Compound  Symmetry  System  Method  Remark  E(1+/0) - E$_{VBM}$ [eV]
MgMoO4  P2/c  Fe on Mg's site  ML-HSE06  further charges may be stable  2.7
Ca3Al2Si3O12  Ia-3d  O vacancy  ML-r2SCAN with HSE06 band edges  further charges may be stable  3.6